| Formula | Symmetry | Method | Total (electronic + ionic) dielectric constant |
|---|---|---|---|
| BiCs<sub>5</sub>O<sub>4</sub>F<sub>2</sub> | Amm2 | ML-r²SCAN and r²SCAN+rVV10 | 7.8 |
| La3CuGeS7 | P63 | ML-r²SCAN | 15.3 |
| Bi4As4O11Se | P-1 | ML-r²SCAN+D4 | 20.4 |
| Na<sub>3</sub>PO<sub>3</sub>Se | R3c | ML-r²SCAN | 6.49 |
| Ba8Si3As8P4 | Pca21 | ML-r²SCANh | 14.1 |
| SrBe<sub>3</sub>O<sub>4</sub> (strontium beryllium oxide) | P6<sub>3</sub>/mmc | ML-r²SCAN and r²SCAN+rVV10 | 8.7 |
| PbFeNpO<sub>6</sub> (lead iron neptunium oxide) | P-31c | ML-r²SCAN+U | 27.4 |
| MgAl<sub>2</sub>S<sub>4</sub> (magnesium aluminum sulfide) | Cmcm | ML-r²SCAN | 8.1 |
| Sb<sub>2</sub>S<sub>3</sub>O<sub>12</sub> | R-3c | ML-r²SCAN and HSE06 | 18.1 |
| KSr(BH4)3 | Pna21 | ML-r²SCAN | 6.03 |
| BiVO<sub>4</sub> (bismuth vanadium oxide) | Cmc2<sub>1</sub> | ML-r²SCAN | 47.6 |
| ZnNiGeO4 | Imma | ML-PBEsol+U | 10.2 |
| Ga<sub>7</sub>Ag<sub>16</sub>YB<sub>8</sub>S<sub>32</sub> | I-4 | ML-r²SCANh | 9.4 |
| SrNa<sub>2</sub>Si<sub>2</sub>N<sub>4</sub> | P3 | ML-r²SCAN | 11.0 |
| CaBaGeO<sub>4</sub> | P2<sub>1</sub>2<sub>1</sub>2<sub>1</sub> | ML-r²SCAN | 13.8 |
| MgTa2Se4 | Imm2 | ML-r²SCAN | 15.6 |
| Ca<sub>3</sub>MnO<sub>4</sub> (calcium manganese oxide) | Pmn2<sub>1</sub> | ML-PBEsol+U | 10.4 |
| K<sub>3</sub>Na<sub>2</sub>Cd<sub>5</sub>Cl<sub>15</sub> (potassium sodium cadmium chloride) | P-4m2 | ML-r²SCAN and r²SCAN+rVV10 | 7.8 |
| Ag<sub>3</sub>Y<sub>2</sub>AlSe<sub>6</sub> (silver yttrium aluminum selenide) | C2 | ML-r²SCAN and r²SCAN+rVV10 | 14.8 |
| Na6Be3(BS3)4 | R3c | ML-r²SCAN | 7.6 |
| Ta<sub>2</sub>Ba<sub>4</sub>TeO<sub>12</sub> | R3m | ML-r²SCAN | 28.8 |
| SnIrO<sub>3</sub> (tin iridium oxide) | R-3 | ML-r²SCAN+U and HSE06 | 11.8 |
| CdIn<sub>2</sub>Te<sub>4</sub> (cadmium indium telluride) | P-42m | ML-HSEsol | 11.0 |
| SbPO4 | P21/m | ML-r²SCAN and r²SCAN+rVV10 | 16.0 |
| SrMgIn<sub>2</sub>O<sub>5</sub> (strontium magnesium indium oxide) | Pnma | ML-r²SCAN and HSE06 | 14.8 |
| Al<sub>2</sub>Si<sub>4</sub>O<sub>11</sub> | C2/c | ML-r²SCAN | 4.77 |
| Sr2PtTiO6 | C2/m | ML-r²SCAN | 31.9 |
| K3AlTe3 | C2/m | ML-r²SCAN and r²SCAN+rVV10 | 7.5 |
| Sc2SnAs8O17 | Pbcn | ML-r²SCANh | 11.6 |
| Mg<sub>2</sub>LuNbO<sub>6</sub> (magnesium lutetium niobium oxide) | P2<sub>1</sub>/c | ML-r²SCAN | 33.8 |
| Ba<sub>3</sub>Ga<sub>4</sub>O<sub>9</sub> (barium gallium oxide) | P-1 | ML-r²SCAN | 10.4 |
| MoCu<sub>3</sub>Cr<sub>2</sub>Ti<sub>3</sub>O<sub>12</sub> | Pmm2 | ML-r²SCAN, with HSE06's ε∞ | 27.2 |